non-crystalline Ga$_{0.57}$Al$_{0.19}$Mg$_{0.14}$Zn$_{0.1}$O$_{1.38}$ by ML-r2SCAN+rVV10 (remark: a learned potential made the glass) => E-modulus 116 GPa
glassy Zn–Te–Nb–O (20 at.% Zn, 9.6 at.% Te, 8.9 at.% Nb and 61.5 at.% O) by ML-r2SCAN+rVV10 (remark: a learned potential made the glass) => E-modulus 68 GPa
non-crystalline Te$_{0.42}$Se$_{0.32}$Sb$_{0.26}$ by ML-r2SCAN+rVV10 (remark: a learned potential made the glass) => E-modulus 20.0 GPa
amorphous Nb47Zr27Si21Fe5 oxide by ML-r2SCAN+rVV10 (remark: a learned potential made the glass) => E-modulus 80 GPa
non-crystalline P$_{0.38}$Se$_{0.33}$As$_{0.29}$ by ML-r2SCAN+rVV10 (remark: a learned potential made the glass) => E-modulus 20.3 GPa
amorphous As42Ge27Te31 by ML-r2SCAN+rVV10 (remark: a learned potential made the glass) => E-modulus 28.4 GPa
amorphous Sn76Ga20Zn4 oxide by ML-r2SCAN+rVV10 (remark: a learned potential made the glass) => E-modulus 129 GPa
amorphous Sn39Co32Pb29 oxide by ML-r2SCAN+rVV10 (remark: a learned potential made the glass) => E-modulus 65 GPa
non-crystalline Te$_{0.59}$Si$_{0.28}$Ag$_{0.13}$ by ML-r2SCAN+rVV10 (remark: a learned potential made the glass) => E-modulus 27.6 GPa
non-crystalline Ge$_{0.46}$Ga$_{0.37}$Te$_{0.17}$ by ML-r2SCAN+rVV10 (remark: a learned potential made the glass) => E-modulus 70 GPa
non-crystalline Al$_{0.35}$La$_{0.26}$Si$_{0.21}$Ge$_{0.18}$O$_{1.7}$ by ML-r2SCAN+rVV10 (remark: a learned potential made the glass) => E-modulus 86 GPa
non-crystalline Al$_{0.75}$Ti$_{0.13}$Li$_{0.12}$O$_{1.45}$ by ML-r2SCAN+rVV10 (remark: a learned potential made the glass) => E-modulus 142 GPa
non-crystalline Al$_{0.49}$H$_{0.3}$C$_{0.21}$ (ρ = 2.415 g/cm³) by ML-r2SCAN+rVV10 (remark: a learned potential made the glass) => E-modulus 164 GPa
non-crystalline Sn$_{0.54}$Te$_{0.46}$ by ML-r2SCAN+rVV10 (remark: a learned potential made the glass) => E-modulus 27.6 GPa
non-crystalline In$_{0.54}$Ge$_{0.35}$Sn$_{0.11}$O$_{1.73}$ by ML-r2SCAN+rVV10 (remark: a learned potential made the glass) => E-modulus 98 GPa
amorphous Si68Bi19Zn13 oxide by ML-r2SCAN+rVV10 (remark: a learned potential made the glass) => E-modulus 58 GPa
amorphous Ta60Ba40 oxide by ML-r2SCAN+rVV10 (remark: a learned potential made the glass) => E-modulus 58 GPa
amorphous Ta86B10Si4 oxide by ML-r2SCAN+rVV10 (remark: a learned potential made the glass) => E-modulus 87 GPa
amorphous W67Co13Ni11B9 by ML-r²SCAN (remark: a learned potential made the glass; the modulus is about 15% above a fully relaxed glass's) => E-modulus 219 GPa
amorphous Al49Hf29Ga22 oxynitride with 41% N by ML-r2SCAN+rVV10 (remark: a learned potential made the glass) => E-modulus 161 GPa
non-crystalline Zr$_{0.34}$W$_{0.34}$La$_{0.32}$O$_{2.18}$ by ML-r2SCAN+rVV10 (remark: a learned potential made the glass) => E-modulus 72 GPa
non-crystalline C$_{0.89}$O$_{0.11}$ (ρ = 2.329 g/cm³) by ML-r2SCAN+rVV10 (remark: a learned potential made the glass) => E-modulus 263 GPa
amorphous Ge42Ag5Te53 by ML-r2SCAN+rVV10 (remark: a learned potential made the glass) => E-modulus 29.2 GPa
amorphous Ni39P38B20N3 by ML-r²SCAN (remark: a learned potential made the glass; the modulus is about 15% above a fully relaxed glass's) => E-modulus 114 GPa
non-crystalline Si$_{0.68}$Zr$_{0.2}$Mg$_{0.12}$O$_{1.88}$ by ML-r2SCAN+rVV10 (remark: a learned potential made the glass) => E-modulus 76 GPa
non-crystalline Co$_{0.49}$Sr$_{0.36}$Te$_{0.15}$ by ML-r2SCAN+rVV10 (remark: a learned potential made the glass) => E-modulus 39.0 GPa
a-Zr$_{0.63}$Mo$_{0.31}$Ni$_{0.06}$ by ML-r²SCAN (remark: a learned potential made the glass; the modulus is about 15% above a fully relaxed glass's) => E-modulus 79 GPa
non-crystalline Se$_{0.57}$Ta$_{0.38}$As$_{0.05}$ by ML-r2SCAN+rVV10 (remark: a learned potential made the glass) => E-modulus 55 GPa
non-crystalline Al$_{0.69}$Si$_{0.17}$Ca$_{0.14}$O$_{1.51}$ by ML-r2SCAN+rVV10 (remark: a learned potential made the glass) => E-modulus 114 GPa
non-crystalline Ti$_{0.67}$Nb$_{0.33}$O$_{2.17}$ by ML-r2SCAN+rVV10 (remark: a learned potential made the glass) => E-modulus 103 GPa
non-crystalline Hf$_{0.61}$Ti$_{0.29}$Mg$_{0.1}$O$_{1.9}$ by ML-r2SCAN+rVV10 (remark: a learned potential made the glass) => E-modulus 140 GPa
non-crystalline Hf$_{0.62}$B$_{0.32}$Sr$_{0.06}$O$_{1.78}$ by ML-r2SCAN+rVV10 (remark: a learned potential made the glass) => E-modulus 113 GPa